Surrogate-model predictions for possibly hypothetical materials (not first-principles results)

ML-r2SCAN with HSE06 band edges predicts that PdTe₂ on GaP(001) (remark: this method failed a lab check) has an electron barrier of 1.29 eV. ML-r2SCAN with HSE06 band edges predicts that HfSi₂ on 6H-SiC(0001) (remark: this method failed a lab check) has an electron barrier of 1.01 eV.